Machine-learning estimates, not calculations

With ML-predicted HSE06, we obtain for Be in an interstitial position next to a N vacancy (Be_i–V_N) in gallium nitride GaN an association energy for V_N⁺¹ + Be_i⁺² ⇌ (V_N-Be_i)⁺³ (positive if bound) of -0.49 eV.
Calculations on La substituting for Zr next to Ag substituting for Hf (La_Zr–Ag_Hf) in ordered Hf0.5Zr0.5O2 (Pc) (ordered alloy structure) with ML-HSE06 yield an association energy for Ag_Hf⁰ + La_Zr⁻¹ ⇌ (Ag_Hf-La_Zr)⁻¹ (positive if bound) of 0.8 eV.
With ML-predicted HSE06, we obtain for Hf on Al's site next to Re on Al's site in alpha-Al2O3 (R-3c) an association energy for Hf_Al⁺¹ + Re_Al⁺² ⇌ (Hf_Al-Re_Al)⁺³ (positive if bound) of -0.69 eV.
With surrogate HSE06, we obtain for Cd on W's site next to Re on W's site in 2H-WSe2 (P63/mmc) an association energy for Fermi energy at the valence band edge (positive if bound) of 0.27 eV.
With ML-estimated HSE06, we obtain for Be in an interstitial position next to P substituting for C (Be_i–P_C) in 4H-SiC (P6_3mc) an association energy for neutral defects (positive if bound) of 0.34 eV.
Calculations on Ti on Hf's site next to interstitial Co in HfO2 (Pca21) with surrogate HSE06 yield an association energy for Ti_Hf⁻¹ + Co_i⁰ ⇌ (Ti_Hf-Co_i)⁻¹ (positive if bound) of 0.54 eV.
With surrogate HSE06, we obtain for Be in an interstitial position next to Ta substituting for Mo (Be_i–Ta_Mo) in 2H-MoS2 (P6_3/mmc) (remark: shallow levels aren't counted) a donor level (+1/0) above E_v of 1.39 eV.
With estimated HSE06, we obtain for Ca on Si's site next to interstitial Cu in alpha-quartz SiO2 (P3221) an association energy for Ca_Si⁻¹ + Cu_i⁺¹ ⇌ (Ca_Si-Cu_i)⁰ (positive if bound) of 2.72 eV.